compound  space group  theory  reflectance at a wavelength of 450 nm [%]
niobium rhodium sulfide Nb2RhS6  C2/m  ML-r²SCAN+rVV10  36
Y2Ni2In  Cmmm  ML-DFT-r2SCAN  49